crystal  theory  electron barrier [eV]
Zn (0001) bonded to NaF (110)  ML-r2SCAN+rVV10 with HSE06 band edges  3.15